In place of calculations or measurements, all entries below give a machine-learned model's estimate of what the named method would yield. Some random noise has been added.

The surrogate r2SCAN+rVV10 prediction for the work of separation (relaxed, with the impurity staying on whichever surface gives the lower energy) of TiN(001) on MgO(110) (rock salt structure) with Cl at 0.12 monolayer coverage between them (remark: this method failed a lab check: a work of adhesion's change between two substrates) is about 0.6 J/m2.
[surrogate HSE06] The total binding energy (fully separated minus clustered, neutral charge states throughout) for a vacant site bordered by one C and three Zn in substitutional positions in germanium is 2.7 eV.
Surrogate r2SCAN puts the segregation energy (best interface site versus semiconductor bulk, negative values favour pile-up) for PtSi on SiGe(110) with an extra Ru atom between lattice sites at the interface (remark: an idealized interface) at -1.5 eV.
According to surrogate HSE06, the neutral complex binding energy for the 1NN complex of the H interstitial with Mg substituting for Si in silicon equals 1.9 eV.
We report the surrogate HSE06 binding energy for the 1NN complex of a vacant N site with one Ge atom in place of a host Si atom in orthorhombic Si2N2O (remark: all defects neutral) as 2.10 eV.
For reference, the surrogate HSE06 neutral binding energy (referenced to the two isolated neutral defects, positive if pairing is favoured) for a defect pair in bulk hexagonal BN with P occupying one N site next to substitutional Ag on the B site is 3.2 eV.
The relaxed separation energy per unit area for the Cu(111)-on-B-ended MgB2(10-14) (aluminium diboride structure) interface carrying Ti at 1.9 atoms per nm² (remark: not checked against measurements), according to surrogate r2SCAN, is about 2.0 J/m².
Applied to Si (Fd-3m) containing interstitial Hf attached to a cluster of one As substituted next to a vacancy, surrogate HSE06 gives the capture energy (drop in energy on adding one neutral interstitial to the neutral cluster) as 3.5 eV.
For Ni(001) on Ta-ended TaN(0001) (ε-TaN structure) with S at an areal density of 2.1 nm^-2 where the two meet (remark: not checked against measurements), the work of separation expected from surrogate r2SCAN is 4.7 J/m².
